crystal	symmetry	system	method	remark	result
TiO2	#60	Pt(Ti), in the growth that favours it most	ML-r2SCAN with HSE06 band edges	further charges may be stable	formation energy with Fermi level in mid gap 0.75 eV
Al2SeF4	#10	Al(F), in the growth that favours it most	ML-r2SCAN with HSE06 band edges	further charges may be stable	formation energy with Fermi level in mid gap 4.35 eV
BaSr2GaO4F	#140	Y(Ba), in the growth that favours it most	ML-r2SCAN with HSE06 band edges	further charges may be stable	formation energy with Fermi level in mid gap 1.13 eV
ordered In0.5Al0.5Sb	#122	H(i)	an ML model of the study of a defect (r2SCAN, against HSE06's band edges)	further charges may be stable	defect's formation energy in mid-gap, under the growth that favours it 1.78 eV
Ag2MgGeTe2S2	#5	Vac(Ge), in the growth that favours it most	ML-r2SCAN+rVV10 with HSE06 band edges	further charges may be stable	formation energy with Fermi level in mid gap 2.28 eV
HgBeS2	#33	Pm(Hg), in the growth that favours it most	ML-r2SCAN with HSE06 band edges	further charges may be stable	formation energy with Fermi level in mid gap 1.16 eV
Ac2Mo2O9	#2	H(i)	an ML model of the study of a defect (r2SCAN, against HSE06's band edges, with one trapped carrier's self-interaction removed)	further charges may be stable	defect's formation energy in mid-gap, under the growth that favours it -0.24 eV
Ba2Sc2(B2O5)(BO3)2	#15	Be(B), in the growth that favours it most	ML-r2SCAN with HSE06 band edges	further charges may be stable	formation energy with Fermi level in mid gap 0.41 eV
HfO2	#61	S(O), in the growth that favours it most	ML-r2SCAN with HSE06 band edges	further charges may be stable	formation energy with Fermi level in mid gap 2.23 eV
Ag2MgSnS4	I-4	Ta on Ag's site, in the growth that favours it most	ML-r2SCAN with HSE06 band edges	further charges may be stable	formation energy with Fermi level in mid gap 3.04 eV
Cu2HgSiSe3S	#8	S-site vanadium, in the growth that favours it most	ML-r2SCAN with HSE06 band edges	further charges may be stable	formation energy with Fermi level in mid gap 2.30 eV
NaTaSeS	#186	Vac(Na), in the growth that favours it most	ML-r2SCAN+rVV10 with HSE06 band edges	further charges may be stable	formation energy with Fermi level in mid gap -0.28 eV
Tl2SiSe3	P-1	Se on Si's site, in the growth that favours it most	ML-r2SCAN+rVV10 with HSE06 band edges	further charges may be stable	formation energy with Fermi level in mid gap 0.88 eV
Ba2Sr3As4	#14	P(As), in the growth that favours it most	ML-r2SCAN+rVV10 with HSE06 band edges	further charges may be stable	formation energy with Fermi level in mid gap 0.00 eV
Am9ScGa2O18	#15	Mg(Ga)	an ML model of the study of a defect (r2SCAN, against HSE06's band edges, with one trapped carrier's self-interaction removed)	further charges may be stable	defect's formation energy in mid-gap, under the growth that favours it -0.05 eV
ordered Ga0.5Al0.5N	#156	Pd(i), in the growth that favours it most	ML-r2SCAN with HSE06 band edges	further charges may be stable	formation energy with Fermi level in mid gap 7.00 eV
Na₈TaSb₇O₂₄	R3, no. 146	Ho-on-Na substitution, at the allowed chemical potentials that minimize its formation energy	ML-r2SCAN with HSE06 band edges	further charges may be stable	formation energy with Fermi level in mid gap -0.66 eV
Be6Si2Sn3GeAs12	#139	Al(Ge), in the growth that favours it most	ML-r2SCAN with HSE06 band edges	further charges may be stable	formation energy with Fermi level in mid gap -0.08 eV
NbFeSb	F-43m	Sr on Sb's site, in the growth that favours it most	ML-r2SCAN with HSE06 band edges	further charges may be stable	formation energy with Fermi level in mid gap 4.62 eV
Bi2ZnZrO6	#146	Li(Zn), in the growth that favours it most	ML-r2SCAN with HSE06 band edges	further charges may be stable	formation energy with Fermi level in mid gap -0.36 eV
TlNdO2	#166	Vac(Tl), in the growth that favours it most	ML-r2SCAN+rVV10 with HSE06 band edges	further charges may be stable	formation energy with Fermi level in mid gap 0.03 eV
BiRhS	#198	F(S), in the growth that favours it most	ML-r2SCAN with HSE06 band edges	further charges may be stable	formation energy with Fermi level in mid gap 1.25 eV
MgZrN2	#129	Al(Zr), in the growth that favours it most	ML-r2SCAN with HSE06 band edges	further charges may be stable	formation energy with Fermi level in mid gap 2.08 eV
ordered In1.5Ga0.5O3	#148	Ga(i), in the growth that favours it most	ML-r2SCAN with HSE06 band edges	further charges may be stable	formation energy with Fermi level in mid gap -0.76 eV
RbAgThSe3	#63	Nb(Th), in the growth that favours it most	ML-r2SCAN with HSE06 band edges	further charges may be stable	formation energy with Fermi level in mid gap 1.39 eV
Cu2CdSnTe3S	#8	P(Sn), in the growth that favours it most	ML-r2SCAN+rVV10 with HSE06 band edges	further charges may be stable	formation energy with Fermi level in mid gap 1.34 eV
CaY2PN4F	I4/mcm	Y vacancy, in the growth that favours it most	ML-r2SCAN with HSE06 band edges	further charges may be stable	formation energy with Fermi level in mid gap 3.35 eV
Sr2SiO4	#14	N(O), in the growth that favours it most	ML-r2SCAN with HSE06 band edges	further charges may be stable	formation energy with Fermi level in mid gap 1.47 eV
ThZrO4	P2/c	N on O's site	an ML model of the study of a defect (r2SCAN, against HSE06's band edges)	further charges may be stable	defect's formation energy in mid-gap, under the growth that favours it 1.15 eV
Bi2TeS2	#160	F(Te), in the growth that favours it most	ML-r2SCAN+rVV10 with HSE06 band edges	further charges may be stable	formation energy with Fermi level in mid gap 0.40 eV
CaNbSbO6	#163	Ca(Sb), in the growth that favours it most	ML-r2SCAN with HSE06 band edges	further charges may be stable	formation energy with Fermi level in mid gap 4.90 eV
ZnSnO3	R-3	Dy on Zn's site, in the growth that favours it most	ML-r2SCAN with HSE06 band edges	further charges may be stable	formation energy with Fermi level in mid gap -0.73 eV